Within ML-r²SCAN with HSE06 band edges, RuAl on Ga2AsP(110) (remark: this method failed a lab check) is found to have an n-type Schottky barrier of 1.11 eV.